Formula  Symmetry  Functional  Vibrational Helmholtz energy A_vib at 50 K [meV per atom]
Ba2BiAsTe  P2_1/m  ML-r²SCAN+rVV10  13.9
Gd7O12  R-3  ML-DFT (r2SCAN)  48.4
SrCaBi2O5  C2/m  ML-DFT (r2SCAN)  47.8
K17Na7Al8H48  P-3m1  ML-DFT (r2SCAN)  116.6
Mn3In2Si3O12  Ia-3d  ML-r²SCAN+U  77.7
Mo3Ga  Pm-3n  ML-DFT (r2SCAN)  36.7
Au3AsS3  R3c  ML-DFT (r2SCAN)  30.7
Ti4GeO10  I41/a  ML-DFT (r2SCAN)  75.8
LaRhRu2  Cmcm  ML-DFT (r2SCAN)  23.4
YSc2In9  P4/mmm  ML-DFT (r2SCAN)  19.1
Cr3Sb2TeSe9N3  C2/m  ML-r²SCAN+rVV10  40.1
BaC2S2O6F6  C2/c  ML-r²SCAN+rVV10  93.7
IrFeSi  F-43m  ML-DFT (r2SCAN)  39.8
YFe4Si12  Im-3  ML-DFT (r2SCAN)  52.9
ordered Mg0.5Zn0.5Te  P6_3/mmc  ML-r²SCAN+rVV10  22.1
LiMgAlP2  Pna21  ML-r²SCAN+rVV10  52.6
NaSr9FeSi6O23  P2_1  ML-r²SCAN+U  72.6
Li2(BF4)(NF2)  C2/m  ML-DFT (r2SCAN)  77.8
Mg2ScCr3O8  R-3m  ML-DFT (r2SCAN)  75.9
Tl2SmCl5  P4/m  ML-r²SCAN+rVV10  19.6
Hf3Zr2Sc7Pa3  R-3m  ML-DFT (r2SCAN)  23.5
RbLi2PO4  Fdd2  ML-DFT (r2SCAN)  82.5
Cs3AgO  Pm-3m  ML-r²SCAN+rVV10  13.1
Y3Ta2VTe3O18  Cm  ML-r²SCAN+U  66.1